Formula & Symmetry & Case & Functional & Remark & Result \\
\hline
(111) Cr4N surface & Fdd2, orthorhombic & - & ML-r2SCAN & - & work function 3.99 eV \\
GaTm2N3 & Cm & - & ML-r2SCAN & - & static permittivity 23.0 \\
CuBSe2 & Pna21 & Pr on Cu's site & ML-HSE06 & further charges may be stable; 4f levels left out & transition level above valence band (+1/0) 1.43 eV \\
InGaP2(100) (P-4m2) [zincblende (110)]/CuInS2(110) (I-42d) & - & - & ML-r2SCAN+rVV10 & this method failed a lab check & work of separation 1.58 J/m² \\
BaSnO3 & Pm-3m, cubic & Cs-on-Ba substitution, under the most favorable growth conditions for the defect & ML-r2SCAN with HSE06 band edges & further charges may be stable & formation energy with Fermi level in mid gap 1.71 eV \\
(102) ScBeGeAs3 surface & P21, monoclinic & from the bulk band edges & ML-r2SCAN & - & ionization potential 4.93 eV \\
glassy Hf0.72Lu0.21Al0.07O0.744N0.744 & - & - & ML-r2SCAN with HSE06's shift & a learned potential made the glass; this method failed a lab check & predicted Tauc gap 3.29 eV \\
(110) Y2Rh6SiB surface & Fm-3m, cubic & - & ML-LDA & - & work function 4.36 eV \\
amorphous C33H46Si21 at 2.543 g/cm³ & - & - & ML-r2SCAN+rVV10 & a learned potential made the glass & Young's modulus 221 GPa \\
(101) C7H10NO6P surface & P-1, triclinic & - & ML-r2SCAN+U+rVV10 & - & ionization potential 6.62 eV \\
glassy 72P2O5·17B2O3·7Y2O3·4Al2O3 & - & - & ML-r2SCAN+rVV10 & a learned potential made the glass & Young's modulus 54 GPa \\
Fe3Se & Pm-3n & (110) surface & ML-r2SCAN & - & work function 4.24 eV \\
Pt4Cu7Au & P-3m1, trigonal & - & ML-r2SCAN & - & energy of formation -0.12 eV per atom \\
C10H28Cl4P4Hf & P-1 & - & ML-r2SCAN+rVV10 & - & hole mass 10.7 m_e \\
Mg3SbAs & P3m1, trigonal & - & ML-r2SCAN+rVV10 & - & hole mass 0.43 m_e \\
glassy Hf0.76Al0.12Si0.12O0.776N0.776 & - & - & ML-r2SCAN+rVV10 & a learned potential made the glass & formation energy -2.55 eV/atom \\